ML estimates for real and hypothetical materials (not simulated directly)

Within an ML model of an optimally tuned hybrid with spin-orbit coupling, Al2Ba6O9 (I4/m) is found to have a predicted band gap of 5.37 eV.

Au2Bi3 (110) (P21/m) was studied in ML-r2SCAN, where its adsorption energy of S by r2SCAN equals -0.24 eV.